Estimates, from a fitted model

ML-estimated work function [eV]:
NdAl1.2As0.8: 3.54
PdBr: 5.05
P3Se4: 5.00
SnTe2: 5.13
CH6NGeBr3: 4.78
Zr0.4Hf0.6: 3.87
ISi2: 4.48
PdO6 (Pm-3m): 6.37
Te2SeCl2: 5.19
Pt0.96Te0.04: 5.71
ScO2: 4.81
Zr0.85Sn0.15O2: 5.11
Hf0.4Ta0.6B: 4.11
CuSe6Zr2: 5.12
InSn10I9: 4.63
TlBi0.8Sb0.2Te2: 4.76
Ba0.09La0.91MnO3: 4.30
Ta0.96Nb0.04: 4.38
ZrSe1.72S0.28: 5.31
GaSe3: 5.17
IrP: 5.36
Er3S4Te8V6: 4.49
SnAs2H5CBr3: 4.76
Ga1.6In0.4Te2Se: 4.93
Ni0.06Cu0.94Ba: 2.51
TlSc0.63Sb0.37Te2: 4.30
BaCuInS3: 4.35
Cs4Re6Se13 (#15): 3.38
Al6Y: 4.29
Pr0.05Sr0.95B6 (Pm-3m): 3.01
Cs3P: 1.65
Dy2Pt12As7: 4.73